Estimated by a model fitted to DFT

formula	symmetry	system	theory	result
hexagonal La2O3	-	extra Be atom between lattice sites next to Sn on the La sublattice	ML-estimated HSE06	binding energy when E_F lies at the conduction band's bottom 0.97 eV
Al2O3	C2/m	interstitial Ag atom carrying total charge +2, θ-phase	ML-estimated r2SCAN	long-range migration barrier 0.47 eV